Estimates for ideal, clean interfaces

We ran ML-predicted r2SCAN+rVV10 on a cubic Au(111)/orthorhombic PtF4(100) stack (remark: this method failed a lab check: work of separation) and found that its work of separation is 1.05 J m⁻².
We ran ML-predicted r2SCAN+rVV10 on a monoclinic Ni3Sn4(001)/cubic RuTe2(100) stack (remark: this method failed a lab check: work of separation) and found that its work of separation is 1.2 J m⁻².
When a cubic SrMg(100)/rhombohedral KPrS2(10-14) stack is calculated with ML-predicted r2SCAN+rVV10 (remark: this method failed a lab check: work of separation), the work of separation is 0.84 J m⁻².
We ran ML-predicted r2SCAN+rVV10 on a monoclinic Pt3Si(10-1)/tetragonal Hf5Te4(110) stack and found that its work of separation is 2.01 J m⁻².
When Fm-3m TiC(100) on Ibam Ba2ZnAs2(010) is calculated with ML-predicted r2SCAN+rVV10 (remark: this method failed a lab check: work of separation), the work of separation is 0.69 J m⁻².
When an orthorhombic Rb2PtS2(011)/rhombohedral RbIO3(11-20) stack is calculated with ML-predicted r2SCAN+rVV10, the work of separation is 0.53 J m⁻².
When Cmcm ScSi(010) on Fm-3m SrS(100) is calculated with ML-predicted r2SCAN+rVV10 (remark: this method failed a lab check: work of separation), the work of separation is 0.61 J m⁻².
We ran ML-predicted r2SCAN+rVV10 on Ir(001) on CaCO3(10−14) (calcite structure) (remark: this method failed a lab check: a work of adhesion's change between two substrates) and found that its work of separation is 0.9 J m⁻².
When an orthorhombic W2C(010)/tetragonal Nb4O5(100) stack is calculated with ML-predicted r2SCAN+rVV10, the work of separation is 4.39 J m⁻².
When an orthorhombic YScO3(001)/cubic RbCl(110) stack is calculated with ML-predicted r2SCAN+rVV10, the work of separation is 0.63 J m⁻².
We ran ML-predicted r2SCAN+rVV10 on Pm-3n Mo3Ge(100) on Fm-3m ZrC(100) and found that its work of separation is 3.89 J m⁻².
When a hexagonal Zr2N2S(0001)/hexagonal ZnO(0001)A stack is calculated with ML-predicted r2SCAN+rVV10, the work of separation is 2.66 J m⁻².